# Surrogate-model predictions for possibly hypothetical materials

WB2 deposited on AlAs(001) | ML-r2SCAN with HSE06 band edges (remark: this method failed a lab check) | Schottky barrier height for electrons 0.75 eV
Sc (No. 229), dilute Mn solute | ML-r2SCAN meta-GGA | E_sol relative to the pure solute element 0.19 eV
SnMgAsSb (No. 24) | ML-r2SCANh | optical permittivity ε_opt 10.9
BiLiS2 (No. 43), Y substitutional on Li (YLi) | ML-HSE06 hybrid DFT (remark: further charges may be stable) | ε(0/+) − Ev 1.46 eV
Pu(TeO3)2 (P21/c) | ML-r2SCAN meta-GGA | optical permittivity ε_opt 4.66
MgO (No. 225), C substitutional on O (CO) | ML-r2SCAN with HSE06 band edges (remark: further charges may be stable) | ε(0/+) − Ev 2.26 eV
CaC2O4 (Pmna), interstitial H | ML-HSE06 hybrid DFT (remark: further charges may be stable) | ε(0/+) − Ev 3.25 eV
YHfMn2 (P4/mmm), (100) surface | ML-r2SCAN meta-GGA | work function φ 3.35 eV